Calculated results with some random noise added

Compound & Space group & Case & Theory & Remark & Result \\
\hline
hexagonal La2O3 & - & nearest-neighbour pair of N at a site normally held by O and a single O vacancy & approximate HSE06 & N_O–v_O(+7) has rearranged away from the named sites; N_O–v_O(+7) may not be converged; the host may rearrange around N_O(+5); N_O(+5) may not be converged; a level of N_O–v_O may be missing & binding energy (attraction positive) for N_O(+5) + v_O(+2) → N_O–v_O(+7) -0.74 eV \\
monoclinic HfO2 & P21/c & Lu on Hf's site next to interstitial Li & approximate HSE06 & - & binding energy in the neutral charge state 5.53 eV \\
low quartz (SiO2) & - & P on the Si sublattice immediately neighbouring the H_i defect & approximate HSE06 & the host may rearrange around P_Si–H_i(-2) & fixed-charge binding energy (q = -2) -0.05 eV \\
HfZrO4 & Pc & C on O's site next to Sr on Hf's site, an ordered alloy & approximate HSE06 & - & defect-pair binding energy for C_O(0) + Sr_Hf(-2) → C_O–Sr_Hf(-2) 0.38 eV \\
w-AlN & - & Ge_Al substitution next to a N interstitial & approximate HSE06 & - & binding energy of the complex formed via Ge_Al(+1) + N_i(0) → Ge_Al–N_i(+1) -0.26 eV \\
zinc-blende InP & F-43m & nearest-neighbor pair of a Si_In substitution and substitutional silicon on the indium sublattice & approximate HSE06 & - & binding energy evaluated at mid-gap -0.77 eV \\
CuAu-type InGaAs2 & - & extra, interstitial H atom beside S on the As site, an ordered alloy & approximate HSE06 & - & pair binding energy (S_As(+1) + H_i(+1) → S_As–H_i(+2)) -0.4 eV \\
crystalline InGaZnO4, with Ga and Zn ordered in rows & - & interstitial F directly beside the Sn-on-In substitution & approximate HSE06 & Sn_In–F_i(+1) is lower with its parts further apart; the host may rearrange around Sn_In–F_i(+1); Sn_In–F_i can rearrange into a lower defect; F_i can rearrange into a lower defect & charge-conserving binding energy for Sn_In(+1) + F_i(0) → Sn_In–F_i(+1) -0.26 eV \\
β-Ga2O3 & - & Be_Ga substitution next to substitutional nitrogen on the oxygen sublattice & approximate HSE06 & Be_Ga–N_O(+6) has rearranged away from the named sites; the host may rearrange around Be_Ga–N_O(+6); Be_Ga–N_O(+6) may not be converged & pair binding energy (Be_Ga(+1) + N_O(+4) + h⁺ → Be_Ga–N_O(+6)) 2.76 eV \\
bixbyite In2O3 & Ia-3 & C replacing an O atom next to a Si atom occupying an In site & approximate HSE06 & C_O–Si_In(+4) has rearranged away from the named sites; the host may rearrange around C_O(+4) & binding energy of the pair in charge state +4 1.05 eV \\
rutile TiO2 & - & gallium atom occupying a titanium site next to gallium replacing a titanium atom & approximate HSE06 & sensitive to the host's soft mode; Ga_Ti–Ga_Ti can rearrange into a lower defect & defect-pair binding energy for Ga_Ti(0) + Ga_Ti(0) → Ga_Ti–Ga_Ti(0) 0.58 eV \\
cubic BN & - & nearest-neighbour pair of one O atom in place of a host N atom and a single Mg atom replacing B & approximate HSE06 & - & binding energy at E_F = the conduction band's bottom 1.35 eV \\
zinc-blende GaAs & - & B_Ga-C_As complex & approximate HSE06 & - & defect-pair binding energy for B_Ga(0) + C_As(-1) → B_Ga–C_As(-1) -0.1 eV \\
zinc-blende GaP & - & S on P's site next to Te on P's site & approximate HSE06 & - & binding energy (positive if they attract) (S_P(+1) + Te_P(+1) → S_P–Te_P(+2)) -0.72 eV \\
zinc-blende SiGe & - & carbon replacing a silicon atom next to tin at a germanium site, an ordered alloy & approximate HSE06 & C_Si–Sn_Ge(0) can rearrange into a lower defect; C_Si(0) can rearrange into a lower defect; Sn_Ge(0) can rearrange into a lower defect & binding energy at E_F = mid-gap 0.42 eV \\
zinc-blende CdTe & F-43m & Br on Te's site next to a vacancy of Cd & approximate HSE06 & - & pair binding energy (Br_Te(+1) + v_Cd(0) → Br_Te–v_Cd(+1)) 0.37 eV \\